compound	symmetry	system	theory	remark	result
Nb2TeSe8	I422	-	ML-r2SCAN+rVV10	-	elastic constant (C33) 95 GPa
ordered Al0.125In0.875S	P1, #1	-	ML-r2SCAN+rVV10	-	mean sound speed 2.1 km/s
Br8Cl2H8HgN4Se2	C2/c, #15	-	ML-r2SCAN+rVV10 shifted to the HSE06 gap	-	refractive index at 589 nm 2.3
Ba6Pd2Te	P-31m, #162	-	ML-r2SCAN meta-GGA	-	estimated band gap with spin-orbit coupling 0.0 eV
Ba2CuO6W	I4/m, #87	at 300 K	ML-r2SCAN meta-GGA	-	frequency below which heat is carried (90%) 272 cm-1
glassy SnO2–SiO2–Ga2O3 (76.8 mol% SnO2, 17.9 mol% SiO2, 5.3 mol% Ga2O3)	-	-	ML-r2SCAN+rVV10	a learned potential made the glass	mean bond length 2.00 Å
BiCaClSe2	Pnma, #62	-	ML-r2SCAN shifted to the HSE06 gap + SOC	-	birefringence at 589 nm 0.8
Ba6Sr9Ca2Ge4Ru2	Pm	-	ML-r2SCAN meta-GGA	-	reflectance (633 nm) 46 %
Mg2Al2O5	Pbam	-	ML-r2SCAN meta-GGA	-	electron mass (along c) 0.4 m_e
Ba2HfNpO6	C2/m, #12	-	ML-r2SCAN+U shifted to the HSE06 gap	-	birefringence at 589 nm 0.014
film of BaMg2As2(0001) on InP(110)	-	-	ML-r2SCAN+rVV10	-	shortest distance across 2.5 Å
Cu3InMnO6Sn	C2, #5	-	ML-r2SCAN+U	-	estimated band gap with spin-orbit coupling 0.7 eV